Surrogate-model predictions

quartz (SiO2) (space group P3221), As_O-O_i pair by ML-HSE06 (remark: shallow levels aren't counted) → position of the +3/+2 level above the VBM 0.69 eV
bulk hexagonal BN, complex of O on the N site and a Sn_B substitution by ML-estimated HSE06 → Fermi-level-dependent binding energy at mid-gap 1.72 eV
tetragonal SrTiO3 (space group I4/mcm), interstitial nitrogen beside copper on the titanium site by ML-predicted HSE06 (remark: shallow levels aren't counted) → -1/-2 transition level relative to the CBM (downward) 1.49 eV
rutile SnO2, H interstitial [-1] by surrogate r2SCAN → migration barrier 0.68 eV
alpha-quartz GeO2 (space group P3121), single Zr atom replacing Ge next to the La-on-Ge substitution by ML-estimated HSE06 → E_B (neutral) 0.48 eV
zinc-blende SiGe (space group F-43m), Na on Ge's site next to P on Ge's site, an ordered alloy by ML-estimated HSE06 → E_B (neutral) 1.63 eV
bulk 2H-MoS2, Ti on Mo's site next to interstitial K by estimated HSE06 (remark: shallow levels aren't counted) → 0/-1 charge-state transition energy above the VBM 0.25 eV
wurtzite ZnO, extra, interstitial manganese atom beside lithium on the zinc site by ML-predicted HSE06 → binding energy (positive if they attract) (Li_Zn(-1) + Mn_i(+3) → Li_Zn–Mn_i(+2)) 2.5 eV
diamond cubic Si, Au on Si's site next to interstitial Ni by estimated HSE06 (remark: shallow levels aren't counted) → +1/0 level, VBM-referenced 0.2 eV
Hf0.5Zr0.5O2 in hafnia's polar orthorhombic form, with Hf and Zr in alternate (001) planes, Re at a Zr site next to Y substituting for Hf by ML-estimated HSE06 → binding energy for Re_Zr(-4) + Y_Hf(-1) → Re_Zr–Y_Hf(-5) -0.39 eV
MgO, +1 state of vacancy-mediated Nb_Mg (V_Mg partner), rock-salt by ML-r2SCAN → migration barrier 3.67 eV
wurtzite GaN (space group P63mc), complex of Ag on the Ga site and Sn replacing a Ga atom by surrogate HSE06 → binding energy (positive if they attract) (between neutral defects) 2.82 eV
β-Si3N4, Zr-on-Si substitution paired with substitutional In on the Si site at nearest-neighbour distance by surrogate HSE06 (remark: shallow levels aren't counted) → charge transition level (0/-1) below the conduction band minimum 5.18 eV
zinc-blende ZnTe, nearest-neighbour configuration of Sr substituting for Zn and the W-on-Zn substitution by ML-predicted HSE06 → binding energy of the complex formed via Sr_Zn(0) + W_Zn(0) → Sr_Zn–W_Zn(0) 0.14 eV
zinc-blende GaAs, Hf in place of one Ga atom next to a vacant Ga site by estimated HSE06 (remark: shallow levels aren't counted) → location of ε(-1/-2) above the valence band edge 0.45 eV
4H-SiC, interstitial lithium beside molybdenum in place of one carbon atom by estimated HSE06 (remark: shallow levels aren't counted) → (+3/+2) level measured from the valence band maximum 0.99 eV
zinc-blende InP, first-neighbour pair formed by an interstitial N atom and Te substituting for P by ML-HSE06 (remark: shallow levels aren't counted) → ε(+1/0) referenced to the valence band edge 0.41 eV
α-Al2O3, complex of an extra, interstitial Fe atom and a N interstitial by ML-estimated HSE06 → binding energy (attraction positive) for Fe_i(+2) + N_i(0) → Fe_i–N_i(+2) 1.22 eV
wurtzite AlN, nearest-neighbour pair of the Sb-on-Al substitution and one Hf atom in place of a host Al atom by ML-HSE06 (remark: shallow levels aren't counted) → transition level above valence band (0/-1) 4.88 eV
anatase TiO2 (space group I41/amd), one C atom in place of a host O atom adjacent to Be at an interstitial site by ML-predicted HSE06 → defect-pair binding energy for C_O(-2) + Be_i(+2) → C_O–Be_i(0) 0.94 eV
HfO2 (space group P21/c), migration of interstitial C, monoclinic, charge 0 by ML-HSE06 → diffusion barrier 2.35 eV
monoclinic ZrO2 (space group P21/c), F_O substitutional defect adjacent to one C atom in place of a host Zr atom by ML-HSE06 → binding energy for C_Zr(-4) + F_O(+1) → C_Zr–F_O(-3) 1.47 eV
CaF2 (space group Fm-3m), Zr_int in charge state +2, fluorite-type by surrogate HSE06 → migration barrier 1.99 eV
YOF, interstitial Se atoms in the -2 charge state, rhombohedral by ML-predicted r2SCAN → migration energy 1.76 eV
2H-WSe2 (space group P63/mmc), nearest-neighbour configuration of the Ag_W substitutional defect and N at a site normally held by Se by ML-predicted HSE06 (remark: shallow levels aren't counted) → 0/-1 charge-state transition energy above the VBM 0.55 eV
β-Ga2O3, 1NN complex of Li at an interstitial site with one F atom in an interstitial position by ML-predicted HSE06 → binding energy of the pair in charge state +1 0.37 eV
zircon-type HfSiO4, complex of an Ag_Hf substitution and a Mn_i interstitial by surrogate HSE06 (remark: shallow levels aren't counted) → transition level above valence band (-1/-2) 4.35 eV
In0.5Ga0.5As, with In and Ga in alternate (001) planes (the real alloy is mostly random), Be_Ga-Ni_Ga pair by ML-predicted HSE06 → binding energy (Fermi level at mid-gap) -0.29 eV
C-type Sc2O3, Cl_O-V_O complex by ML-predicted HSE06 (remark: shallow levels aren't counted) → transition level above valence band (+3/+2) 3.46 eV
diamond, Al_C substitution paired with Bi in place of one C atom by ML-HSE06 → binding energy of the +1 complex 1.79 eV
rhombohedral LaAlO3, Hf_Al substitution next to a Ta atom occupying a La site by surrogate HSE06 → binding energy in the neutral charge state 0.82 eV
zinc-blende ZnS, substitutional Mo on the Zn sublattice diffusing with a Zn vacancy in charge state 0 by ML-estimated r2SCAN → long-range migration barrier 1.85 eV